{"formula": "Ba0.5Ca0.5TiO3/BaZr0.75Ge0.25O3 on K0.5Na0.5TaO3(001)", "xc": "an ML model of a dielectric-dependent hybrid + spin-orbit coupling", "remark": "this method failed a lab check", "valence-band offset (first layer minus the second layer) [eV]": 0.50}